Surrogate-model predictions

With ML-predicted r2SCAN, we obtain for Fe hopping via vacancies in TaC [Fm-3m] (rock-salt, on C's site, paired with a vacancy of C) a kinetic barrier to long-range diffusion of 4.26 eV.